## glassy silicon hafnium oxynitride (Hf/(Si+Hf) = 0.41, N/(N+O) = 0.52)
ML-r²SCAN with HSE06's shift results
remark: a learned potential made the glass; this method failed a lab check
estimated band gap energy by the Tauc method: 3.94 eV

## scandium niobate (ScNbO4) in P2/c, monoclinic, (011)-oriented surface, from the bulk band edges
ML-HSE results
ionization potential: 7.12 eV

## Pd2Si(11-21) [P-62m] deposited on Cu2CdSiS4(010) [Pmn21]
ML-r²SCAN+rVV10 with HSE06 band edges results
remark: this method failed a lab check
ΦBn: 1.14 eV

## C15H16INORu in P-1, triclinic
ML-r²SCAN+rVV10 results
bulk modulus B: 11.5 GPa

## SrScSbO5 in P-4
ML-r²SCAN+rVV10 results
formation energy per atom: -2.79 eV per atom

## glassy Si0.58Mg0.24Sc0.18O1.67
ML-r²SCAN results
remark: a learned potential made the glass
formation energy: -3.05 eV per atom

## YPt2Ga in P63/mmc, hexagonal, (11-20)-oriented surface
ML-r²SCAN results
work function: 4.03 eV

## AlInN2(100) [Pmc21] [wurtzite (11-20)] grown on CdTe(110) [F-43m]
ML-r²SCAN+rVV10 results
remark: this method failed a lab check
interface separation energy: 0.75 J/m²

## Ag2TiSnSe4 in Pmn21
ML-r²SCAN+rVV10 results
effective mass of a hole (m*h): 0.98 m0

## cobalt dioxide (CoO2) in Fd-3m, cubic
ML-r²SCAN+U results
estimated bandgap: 1.54 eV

## Li2NiC in P-3m1, trigonal, (21-30)-oriented surface
ML-r²SCAN results
E_surf: 0.79 J/m²

## BiAl0.25Sc0.75O3/SrHfO3 on BiIn0.75Lu0.25O3(001)
an ML model of a dielectric-dependent hybrid + spin-orbit coupling results
remark: this method failed a lab check
conduction-band offset (SrHfO3 minus BiAl0.25Sc0.75O3): 1.95 eV

## Cd6Sn3Sb2Se2Br20 in C2/m
ML-r²SCAN+rVV10 results
bulk modulus B: 19.9 GPa

## HfO2–crystalline PdAl interface, with 2 interfacial O atoms per nm²
ML-r²SCAN results
remark: a learned potential made the glass
work of separation with slabs frozen at the interface geometry: 3.04 J/m²

## Sc2TcIn in Fm-3m, cubic, (110)-oriented surface
ML-r²SCAN results
r²SCAN adsorption energy of H2O: -1.01 eV

## AlVMoO7 in P-1
ML-HSE06, on the structure from r²SCAN+U results
high-frequency relative permittivity: 3.47

## PtSi(011) [Pnma] deposited on ZrO2(110) [Pca21]
ML-r²SCAN+rVV10 with HSE06 band edges results
remark: this method failed a lab check
ΦBn: 1.40 eV

## NiZr3S6 in R-3, rhombohedral
ML-r²SCAN results
bulk modulus B: 66 GPa

## Cr2CoTe6 in P-31m, trigonal
ML-r²SCAN+rVV10 results
bare plasma frequency ωpl: 3.09 eV

## TlCoInCl6 in C2, monoclinic
ML-r²SCAN+U+rVV10 results
average electron effective mass: 21.7 m0

## amorphous Y42Al32Sb26 oxide
ML-r²SCAN results
remark: a learned potential made the glass
formation energy: -3.01 eV per atom

## Cr2InTe in P63/mmc, hexagonal
ML-r²SCAN results
estimated bandgap: 0.00 eV

## GeAu4Zn2 in I4/mmm, tetragonal
ML-r²SCAN results
ρ(300 K): 18.7 μΩ·cm

## TiNb2N4 in P-62m, hexagonal
ML-r²SCAN results
G-modulus: 165 GPa